# Machine-learning estimates for materials that may not exist

[ML-r2SCAN with HSE06 band edges] Ga3BN4 [Pnma], N on Ga's site, in the growth that favours it most (remark: further charges may be stable): E_form (E_F at midgap) = 7.89 eV
[ML-r2SCAN with hybrid band edges] Ti0.7Sc0.3O1.85/In2AsP interface (remark: a learned potential made the glass; this method failed a lab check): conduction band offset (insulator relative to the semiconductor) = 1.81 eV
[ML-DFT (r2SCAN)] Ti3B2CS3(0001) surface [R-3m]: WF = 5.85 eV
[ML-DFT (r2SCAN)] body-centered cubic nickel, dilute solid solution of gold: enthalpy of solution from the pure element = 0.92 eV
[ML-DFT (r2SCAN)] Ni2SnO [Cmmm], neutral O vacancy (VO), oxygen-rich environment: defect formation energy = 2.65 eV
[ML-r2SCAN+rVV10, quasi-harmonic to first order] CsAgS4 [P212121]: r2SCAN-calculated average linear thermal expansivity at T = 300 K = 26.6 ppm/°C
[ML-r2SCAN+rVV10] K3TeWF11 [C222_1]: formation energy per atom = -2.82 eV per atom
[ML-r2SCAN+rVV10] CdLi2SiO4 [I-42m]: hole effective mass = 2.37 mₑ
[ML-RPBE] Sc2B3C [P6/mmm], (0001) surface: adsorption energy of atomic nitrogen at the GGA-RPBE level = -1.87 eV
[ML-r2SCAN+rVV10] amorphous Hf-doped TiO2 (20 cation % Hf) (remark: a learned potential made the glass): E-modulus = 130 GPa
[ML-DFT (r2SCAN)] Al8PtCa3O16(100) surface [P1]: ionization energy = 4.53 eV
[ML-DFT (r2SCAN)] amorphous Mn-B-Mo (19 at.% B and 7 at.% Mo, balance Mn) (remark: a learned potential made the glass): formation energy E_f = 0.14 eV per atom
[ML-r2SCAN+rVV10 with HSE06 band edges] R-3m B6As(01-12) on I-42d CuGaS2(103): band offset VBM(film) − VBM(substrate) = -0.78 eV
[ML-HSE06 with spin–orbit coupling] CdSe/ZnxCd1−xSe (x = 0.5), coherently strained to (001)-oriented CdSe (remark: this method failed a lab check): band offset VBM(first layer) − VBM(second layer) = -0.12 eV
[ML-r2SCAN with HSE06 band edges] calcium magnesium carbonate (CaMg(CO3)2) [R-3], Fe atom occupying a Ca lattice site (FeCa) (remark: further charges may be stable): trap level E_t − E_v (+/0) = 2.38 eV
[ML-DFT (r2SCAN)] InLi2O4 [C2/c], at 300 K: monoisotopic lattice thermal conductivity = 5.5 W/m·K